Rough figures, taken from calculations and perturbed at random

When a C_O substitution paired with Ti at a Hf site in Hf0.5Zr0.5O2 in hafnia's polar orthorhombic form, with Hf and Zr in alternate (001) planes is calculated with approximate HSE06, the +2/-2 thermodynamic level (from VBM) is 3.23 eV.
When substitutional Zr on the Hf site directly beside Al at a site normally held by Hf in ferroelectric orthorhombic HfO2 is calculated with approximate HSE06 (remark: the host may rearrange around Al_Hf–Zr_Hf(+2)), the thermodynamic charge transition level (+2/+1) from the valence band is 0.68 eV.
When the Sc_Al substitutional defect and a vacancy on the Al sublattice on neighbouring sites in wurtzite AlN is calculated with approximate HSE06 (remark: Sc_Al–v_Al can rearrange into a lower defect), the transition level above valence band (-2/-3) is 2.9 eV.
When the C_Si-V_Si pair in β-Si3N4 is calculated with approximate HSE06 (remark: C_Si–v_Si(+1) can rearrange into a lower defect; the host may rearrange around C_Si–v_Si(+1); C_Si–v_Si can rearrange into a lower defect), the transition level above valence band (+1/0) is 0.64 eV.
When Al on Ga's site next to S on O's site in β-Ga2O3 is calculated with approximate HSE06 (remark: Al_Ga–S_O(+6) can rearrange into a lower defect; Al_Ga–S_O(+6) may not be converged; the host may rearrange around Al_Ga–S_O(+4); the host may rearrange around Al_Ga–S_O(+6)), the transition level above valence band (+6/+4) is 0.63 eV.